A fitted model's guesses for known or invented materials

Calculations on Mn3O10Pb4 (Cmce) (temp. 300 K) with ML-r2SCAN+U yield a phonon thermal conductivity of the isotopically pure crystal of 1.73 W/mK.
With ML-r2SCAN+rVV10, we obtain for Bi3YSe6 (P21/m) an isotopically pure average lattice thermal conductivity at 300 K (r2SCAN, BTE) of 0.87 W/mK.